# Surrogate-model predictions for known or invented materials

Q: What does ML-r2SCANh give for Ta₂Hg₂O₇ in Fd3̄m, No. 227?
A: The electronic part of the relative permittivity (ε_el) is 5.66.